Values estimated by a neural network for possibly hypothetical materials (not calculations)

crystal & theory & remark & work of separation [J/m2] \\
\hline
tetragonal PbTiO$_{3}$(100)/zircon-type GdVO$_{4}$(110) interface & ML-r2SCAN+rVV10 & this method failed a lab check & 1.12 \\
cubic SrO(100)/orthorhombic Ag$_{2}$SO$_{4}$(001) interface & ML-r2SCAN+rVV10 & this method failed a lab check & 0.88 \\
P-4m2 Ga2AsP(100) [zincblende (110)] on P212121 Ag2SiO3(010) & ML-r2SCAN+rVV10 & this method failed a lab check & 1.54 \\
P63/mmc Mg(0001) on Pnma SrHfO3(010) & ML-r2SCAN+rVV10 & this method failed a lab check & 0.88 \\
cubic Rb$_{2}$Te(110)/rhombohedral Ba$_{3}$As$_{2}$O$_{8}$(01$\bar{1}$2) interface, fit 2 & ML-r2SCAN+rVV10 & this method failed a lab check & 0.54 \\
ilmenite-type CaSnO$_{3}$(0001)/monoclinic ZnWO$_{4}$(010) interface & ML-r2SCAN+rVV10 & this method failed a lab check & 0.84 \\
bcc Na(110)/hexagonal WN(0001) interface & ML-r2SCAN+rVV10 & this method failed a lab check & 2.29 \\
tetragonal Nb$_{5}$Te$_{4}$(100)/monoclinic Al$_{2}$O$_{3}$(100) interface & ML-r2SCAN+rVV10 & this method failed a lab check & 0.20 \\
cubic ZrIr$_{3}$(110)/rhombohedral AlF$_{3}$(10$\bar{1}$4) interface, fit 3 & ML-r2SCAN+rVV10 & this method failed a lab check & 1.06 \\
P-4m2 AlInAs2(112) [zincblende (110)] on R-3m Ba3P2O8(0001) & ML-r2SCAN+rVV10 & this method failed a lab check & 0.23 \\
cubic RhSi(110)/rhombohedral Sb$_{2}$Te$_{3}$(0001) interface & ML-r2SCAN+rVV10 & this method failed a lab check & 0.71 \\
P4/mmm TiAlN2(001) [rock salt (100)] on I4/mcm Nb5Si3(100), fit 3 & ML-r2SCAN+rVV10 & this method failed a lab check & 2.80 \\